Estimated by a model fitted to DFT

crystal, functional, remark, ideal work of separation [J m⁻²]
V3Ge(110) [Pm-3n] deposited on IrSb3(110) [Im-3], surrogate r2SCAN+rVV10, this method failed a lab check: work of separation, 4.14
Ag(111) on SiO2(100) (rutile structure), surrogate r2SCAN+rVV10, this method failed a lab check: a work of adhesion's change between two substrates, 0.45
AgAlSe2(110) [I-42d] deposited on AgGaSe2(110) [I-42d], surrogate r2SCAN+rVV10, -, 0.92
Fm-3m TaC(100) on R-3 In6WO12(12-3-1), surrogate r2SCAN+rVV10, this method failed a lab check: work of separation, 1.84
Gd2BiO2(101) [I4/mmm] deposited on Sr3SiO(100) [Pnma], surrogate r2SCAN+rVV10, this method failed a lab check: work of separation, 1.37
ZrTe2(0001) [P-3m1] deposited on ScSe(100) [Fm-3m], surrogate r2SCAN+rVV10, -, 0.58
Pm-3n Cr3Si(110) on P21/c LaTaO4(100), surrogate r2SCAN+rVV10, this method failed a lab check: work of separation, 1.87
Fd-3m PrPt2(100) on Im-3m Fe(100), surrogate r2SCAN+rVV10, -, 3.51
ScPt3(100) [Pm-3m] deposited on Co2FeAl(100) [Fm-3m], surrogate r2SCAN+rVV10, -, 5.22
Pnma Sb2Se3(100) on Ibam SiSe2(110), surrogate r2SCAN+rVV10, -, 0.17
YZn(100) [Pm-3m] deposited on Bi2Ru2O7(100) [Fd-3m], surrogate r2SCAN+rVV10, -, 6.45
P4/mmm BaNb4O6(100) on P4/mmm TiAlN2(110) [rock salt (100)], surrogate r2SCAN+rVV10, -, 4.04
Fm-3m YSe(100) on Pbam PbZrO3(001), surrogate r2SCAN+rVV10, this method failed a lab check: work of separation, 1.96
Sc2O2S(0001) [P6_3/mmc] deposited on YNiSb(110) [F-43m], surrogate r2SCAN+rVV10, -, 1.1
NiAs(10-10) [P6_3/mmc] deposited on Co2FeAl(111) [Fm-3m], surrogate r2SCAN+rVV10, -, 3.34
Fm-3m Na2Te(110) on Pnma Sr3GeO(100), surrogate r2SCAN+rVV10, -, 0.65